| Crystal | Space group | Theory | Remark | Highest-frequency Γ mode without LO–TO splitting [1/cm] |
|---|---|---|---|---|
| monoclinic Ba3 Ga4 Mg6 O15 | #9 | ML-r²SCAN0 | without LO-TO splitting | 781 |
| orthorhombic Ag1 N10 Sc3 Ta6 | #65 | ML-DFT (r2SCAN) | without LO-TO splitting | 668 |
| monoclinic C$_8$H$_8$Br$_2$N$_4$O$_2$Re | #15 | ML-r²SCAN+rVV10 | without LO-TO splitting | 3429 |
| hexagonal C2 Co1 O6 Sr1 | #176 | ML-r²SCAN+U | without LO-TO splitting | 1474 |
| orthorhombic H1 Li1 S4 Se1 | #19 | ML-DFT (r2SCAN) | without LO-TO splitting | 1673 |
| DyYCrO | P4/nmm | ML-DFT (r2SCAN) | without LO-TO splitting | 397 |
| orthorhombic Ba2 Mg3 O5 | #47 | ML-DFT (r2SCAN) | without LO-TO splitting | 610 |
| Ca2ZrTi3O10 | P21 | ML-DFT (r2SCAN) | without LO-TO splitting | 846 |
| KGa3Cu3H6Ir | C2/c | ML-r²SCAN+rVV10 | without LO-TO splitting | 1936 |
| orthorhombic Hf1 Mg1 S3 | #62 | ML-r²SCAN+rVV10 | without LO-TO splitting | 395 |
| rhombohedral Ge4 Mg1 N8 Sn3 | #160 | ML-r²SCAN+rVV10 | without LO-TO splitting | 799 |
| C18H16Ge | C2/c | ML-DFT (r2SCAN) | without LO-TO splitting | 3187 |
| hexagonal Ni1 Se1 | #194 | ML-DFT (r2SCAN) | without LO-TO splitting | 224 |
| monoclinic Ag3 F7 Sn1 | #8 | ML-DFT (r2SCAN) | without LO-TO splitting | 553 |
| trigonal Nb1 O6 Pd1 Te1 | #163 | ML-DFT (r2SCAN) | without LO-TO splitting | 719 |
| trigonal Ag1 Cr1 F6 Zn1 | #163 | ML-r²SCAN+U | without LO-TO splitting | 555 |